Calculated results with some random noise added

Task: estimate the approximate r2SCAN meta-GGA result for interstitial Mg diffusion in HZO (HfZrO4) (Pc, No. 7) (ordered ferroelectric, +2 charge state).
Answer: migration barrier (along [1 0 0]) 2.38 eV

Q: What does approximate r2SCAN meta-GGA give for Mo-vacancy-assisted migration of Mo-site Ni in molybdenum (Mo) (Im-3m, No. 229) (bcc)?
A: The migration barrier (in all three dimensions) is 1.29 eV.

Q: What does approximate r2SCAN meta-GGA give for Cu migration by the interstitial mechanism in SiGe (F-43m) (ordered zinc-blende, charge +1) (remark: The lowest form's or the saddle's largest moves, in the smaller cell and then in HSE06, add up to over 0.8 Å, so HSE06's value is less sure)?
A: The migration barrier (in all three dimensions) is 0.26 eV.

Task: estimate the approximate r2SCAN meta-GGA result for N migration by the interstitial mechanism in NiSi2 (Fm-3m) (fluorite-type) (remark: The final single points moved r2SCAN's barrier by +0.14 eV, so it depends on the k-points, or on which electronic state a run finds).
Answer: migration barrier (in all three dimensions) 0.37 eV

Task: estimate the approximate r2SCAN meta-GGA result for Ga-vacancy-assisted migration of Ga-site Fe in gallium antimonide (GaSb) (F-43m, No. 216) (zinc-blende, -3 charge state, unpaired electrons: 5).
Answer: migration barrier (in all three dimensions) 1.05 eV

Task: estimate the approximate r2SCAN meta-GGA result for interstitial Zr diffusion in disilicon dinitride oxide (Si2N2O) (Cmc2_1, No. 36) (orthorhombic, +2 charge state, unpaired electrons: 2).
Answer: migration barrier (along [0 0 1]) 1.53 eV

Task: estimate the approximate HSE06 hybrid DFT result for C-vacancy-assisted migration of C-site B in carbon (C) (Fd-3m, No. 227) (diamond-cubic, -1 charge state, unpaired electrons: 2).
Answer: migration barrier (in all three dimensions) 4.18 eV

Task: estimate the approximate r2SCAN meta-GGA result for interstitial Au diffusion in zinc telluride (ZnTe) (F-43m, No. 216) (zinc-blende, -1 charge state).
Answer: migration barrier (in all three dimensions) 0.64 eV

Task: estimate the approximate r2SCAN meta-GGA result for interstitial Be diffusion in indium oxide (In2O3) (Ia-3, No. 206) (bixbyite, +2 charge state).
Answer: migration barrier (in all three dimensions) 1.29 eV

Task: estimate the approximate r2SCAN meta-GGA result for interstitial Ge diffusion in indium phosphide (InP) (F-43m, No. 216) (zinc-blende, +2 charge state).
Answer: migration barrier (in all three dimensions) 1.34 eV

Task: estimate the approximate r2SCAN meta-GGA result for interstitial O diffusion in aluminum (Al) (Fm-3m, No. 225) (fcc).
Answer: migration barrier (in all three dimensions) 1.26 eV

Task: estimate the approximate HSE06 hybrid DFT result for Ti migration by the interstitial mechanism in GaN (P63mc) (wurtzite, charge +3, unpaired electrons: 1).
Answer: migration barrier (within the (0 0 1) plane) 1.34 eV

Q: What does approximate r2SCAN meta-GGA give for interstitial O diffusion in As2 Ga1 In1 (P-4m2, No. 115) (ordered zinc-blende, neutral)?
A: The migration barrier (within the (0 0 1) plane) is 1.25 eV.

Task: estimate the approximate r2SCAN meta-GGA result for Si-vacancy-assisted migration of Si-site Al in silicon (Si) (Fd-3m, No. 227) (diamond-cubic, neutral, unpaired electrons: 1).
Answer: migration barrier (in all three dimensions) 1.19 eV

Q: What does approximate r2SCAN meta-GGA give for Si-vacancy-assisted migration of Si-site As in titanium disilicide (TiSi2) (Fddd, No. 70) (C54)?
A: The migration barrier (along [3 -1 0]) is 1.53 eV.

Q: What does approximate HSE06 hybrid DFT give for interstitial P diffusion in hafnium silicate (HfSiO4) (I4_1/amd, No. 141) (zircon-type, -1 charge state)?
A: The migration barrier (along [0 0 1]) is 1.01 eV.

Task: estimate the approximate r2SCAN meta-GGA result for O-vacancy-assisted migration of O-site F in tin dioxide (SnO2) (P4_2/mnm, No. 136) (rutile, +1 charge state) (remark: The lowest form has the vacancy as far from the guest as the definition allows, so they may repel, and be kept together only by the definition; In r2SCAN, at the highest saddle, a mostly filled level lies 0.13 eV above the host's conduction edge, so with that method's gap the defect may not hold this charge there).
Answer: migration barrier (in all three dimensions) 2.2 eV

Q: What does approximate r2SCAN meta-GGA give for interstitial Mn diffusion in silicon carbide (SiC) (F-43m, No. 216) (3C, +2 charge state, unpaired electrons: 5)?
A: The migration barrier (in all three dimensions) is 2.54 eV.

Q: What does approximate r2SCAN meta-GGA give for interstitial K diffusion in boron nitride (BN) (F-43m, No. 216) (zinc-blende, +1 charge state)?
A: The migration barrier (in all three dimensions) is 1.3 eV.

Task: estimate the approximate HSE06 hybrid DFT result for Y-vacancy-assisted migration of Y-site Hf in yttrium oxide (Y2O3) (Ia-3, No. 206) (bixbyite, -2 charge state).
Answer: migration barrier (in all three dimensions) 3.79 eV

Task: estimate the approximate r2SCAN meta-GGA result for interstitial Fe diffusion in cadmium telluride (CdTe) (F-43m, No. 216) (zinc-blende, +1 charge state, unpaired electrons: 3) (remark: The search reached its limit of time before it had tried every likely hop, so a lower path is likelier than usual).
Answer: migration barrier (in all three dimensions) 0.14 eV

Q: What does approximate r2SCAN meta-GGA give for interstitial H diffusion in alumina (Al2O3) (C2/m, No. 12) (θ-phase, +1 charge state)?
A: The migration barrier (along [0 1 0]) is 0.43 eV.